# Neural-network predictions for possibly hypothetical materials

[ML-r²SCAN] CaIr on amorphous Al2O3 (remark: a learned potential made the glass): unrelaxed work of separation = 2.16 J/m2
[ML-r²SCAN] Cr₃Tl gate on a-Al₂O₃ (remark: a learned potential made the glass): unrelaxed work of separation = 0.58 J/m2